crystal; method; remark; result
Zn0.1875Mg0.8125Se0.375Te0.625/ZnTe0.3125Se0.6875 heterojunction, strained to GaSb (001); ML-HSE06 + spin-orbit coupling; this method failed a lab check; CBO (ZnSe0.6875Te0.3125 − Zn0.1875Mg0.8125Se0.375Te0.625) -0.62 eV
InP0.5625As0.4375/Ga0.8125In0.1875Sb heterojunction, strained to In0.25Al0.75Sb (001); ML-HSE06 + spin-orbit coupling; this method failed a lab check; CBO (In0.1875Ga0.8125Sb − InAs0.4375P0.5625) 0.45 eV
Ge/Ga0.625In0.375P heterojunction, strained to Si0.75Ge0.25 (001); ML-HSE06 + spin-orbit coupling; this method failed a lab check; CBO (In0.375Ga0.625P − Ge) 0.10 eV
In0.3125Ga0.6875As0.1875Sb0.8125/AlSb0.5625As0.4375 heterojunction, strained to Al0.1875Ga0.8125Sb (001); ML-HSE06 + spin-orbit coupling; this method failed a lab check; CBO (AlAs0.4375Sb0.5625 − In0.3125Ga0.6875As0.1875Sb0.8125) 0.47 eV
MgSe/GaSb on InP(001); ML-HSE06 + spin-orbit coupling; this method failed a lab check; CBO (GaSb − MgSe) -0.10 eV
Al0.5625Ga0.4375As0.8125P0.1875/Al0.9375In0.0625P heterojunction, strained to GaAs (001); ML-HSE06 + spin-orbit coupling; this method failed a lab check; CBO (In0.0625Al0.9375P − Al0.5625Ga0.4375As0.8125P0.1875) -0.50 eV
In0.8125Al0.1875P/AlAs0.3125P0.625Sb0.0625 on InP(001); ML-HSE06 + spin-orbit coupling; this method failed a lab check; CBO (AlAs0.3125P0.625Sb0.0625 − In0.8125Al0.1875P) -0.16 eV
AlP0.5As0.5/Sn0.09375Ge0.90625 heterojunction, strained to GaAs (110); ML-HSE06 + spin-orbit coupling; this method failed a lab check; CBO (Ge0.90625Sn0.09375 − AlAs0.5P0.5) -0.01 eV